Predictions of a model fitted to DFT for known or invented materials (not calculations).

| Crystal | Space group | Method | Mean imaginary part of the interband dielectric function from 800 to 2500 nm |
|---|---|---|---|
| Pd4Cu3Ge | I4/mmm, no. 139 | ML-r²SCAN | 34 |
| Nb2O3 | P21/m | ML-r²SCAN | 12 |
| La2AsBr2 | P-3m1, no. 164 | ML-r2SCAN+rVV10 | 1 |
| ZrTiAl2V2Mo2 | Pnma, no. 62 | ML-r²SCAN | 48 |
| Er3Cu2Si7 | R-3m, no. 166 | ML-r²SCAN | 46 |
| Hf4ZnOC2 | P-6m2, no. 187 | ML-r²SCAN | 31 |
| Ti3Re3GeAsW36 | Amm2 | ML-r²SCAN | 48 |
| La2Al10In2Ag9Rh2 | Cm, no. 8 | ML-r²SCAN | 45 |
| Sc2PtIn8 | P4/mmm, no. 123 | ML-r²SCAN | 42 |
| SrAlGa | R-3m, no. 166 | ML-r²SCAN | 18 |
| Mg4Sc5Bi4Pd10 | P21/c, no. 14 | ML-r²SCAN | 35 |
| Zr3NiIr2Fe2Al | Imm2, no. 44 | ML-r²SCAN | 45 |
| Y6Zn23Sb | Fm-3m, no. 225 | ML-r²SCAN | 48 |
| RhGa2Ca | Cmcm, no. 63 | ML-r²SCAN | 30 |
| Mg2PtGe | P63/mmc, no. 194 | ML-r²SCAN | 13 |
| Ir3Ge | P4/mbm, no. 127 | ML-r²SCAN | 34 |
| Ti6V2Co5Rh | P4/mmm | ML-r²SCAN | 30 |
| Ti7Sb5Te6S8 | Pm-3m, no. 221 | ML-r2SCAN+rVV10 | 22 |
| SrAu2Te4 | Cmmm, no. 65 | ML-r2SCAN+rVV10 | 12 |
| Sc18NbGa8Co10Pt | Cmm2, no. 35 | ML-r²SCAN | 32 |
| Ba4Ta3VO12 | Cmmm, no. 65 | ML-r2SCAN+U | 3 |
| La3Pd4Hf2 | P21/m | ML-r²SCAN | 42 |
| Sc4Ag2PtSn | R-3m, no. 166 | ML-r²SCAN | 28 |
| RhAl6Bi2 | P-62m | ML-r2SCAN+rVV10 | 35 |
| ScHfNiAu | F-43m | ML-r²SCAN | 23 |
| ordered SrSn0.5Ge0.5 | P21/m, no. 11 | ML-r²SCAN | 6 |
| Mg3Rh3CuZn2 | P-62m | ML-r²SCAN | 29 |
| Ta3CSb | Cmcm, no. 63 | ML-r²SCAN | 40 |
| Ti2SnRu9O18 | I4mm, no. 107 | ML-r2SCAN+U | 8 |
| V4Mo3Ir | P4/mmm, no. 123 | ML-r²SCAN | 61 |
| Zr5Ga6 | Cmmm, no. 65 | ML-r²SCAN | 25 |
| La3Ir2 | P-3m1, no. 164 | ML-r²SCAN | 24 |